Rough figures, taken from calculations and perturbed at random.

The approximate r²SCAN with hybrid band edges data give the conduction band discontinuity ΔEc (positive if higher in the insulator) for the gallium nitride/a-B0.8Mg0.2O1.4 interface (remark: a learned potential made the glass; this method failed a lab check: barrier for electrons) as 3.77 eV.
For the valence band discontinuity ΔEv (positive if higher in the film) of monoclinic tantalum pentoxide (100) with a monoclinic niobium pentoxide (100) overlayer, approximate r²SCAN+rVV10 with HSE06 band edges yields -0.2 eV.
Note that the approximate r²SCAN (Ansatz, on VASP's structure, cells: 2, spin orbit: False) segregation energy with respect to a bulk site for the In_Si defect coordinated to 1 Ge and 3 Si at site 1 in plane 2 of Si0.5Ge0.5/a-Ti0.33(Si,Ge)0.67 junction sample 4 is -0.74 eV.
The value we adopt for the approximate HSE06 pair binding energy for neutral pair from neutral constituents (energy released on pairing) of a complex of an O monovacancy and C on the N site in sinoite (N2OSi2) is about -0.19 eV.
For O-vacancy-assisted migration of O-site Cl in GeO2 (#152, α-quartz, singly positive), we find the approximate HSE06 energy of the highest saddle point for an impurity jump to be 3.7 eV.
Evaluating the ideal work of separation (W_sep) for Pm-3n W(110) on I-43d Bi4Ge3O12(110) (remark: this method failed a lab check: work of separation) with approximate r²SCAN+rVV10 gives about 3.24 J/m2.
In the case of Br in Ta at 650 K, the Gibbs energy of GB segregation from approximate r²SCAN is about -1.67 eV.
The metastable charge-state transition level (2+/1+) under the CBM obtained with approximate HSE06 for a complex of La on the Zr site and C on the O site in m-O2Zr is 2.35 eV.
Approximate HSE06 predicts the charge-state transition level (1−/2−) referenced to the VBM for a complex of Zr on the Al site and Zr on the Al site in alpha-Al2O3 to be about 7.7 eV.
Applied to a complex of F on the C site and Al on the Si site in 4H-CSi (#186), approximate HSE06 gives the pair binding energy for neutral pair from neutral constituents (energy released on pairing) as about 4.1 eV.
For Ti migration by the interstitial mechanism in InP (F-43m, zinc-blende, charge +2, unpaired electrons: 2), approximate HSE06 gives the Em (3D) as about 1.1 eV.
According to approximate r²SCAN (Ansatz, unrelaxed), the segregation energy with respect to a bulk site for the In-doped a-Ti0.33Si0.67/Si contact (sample 4, dopant on Si site 2 in plane 2, with 4 Si neighbors) equals about -0.4 eV.
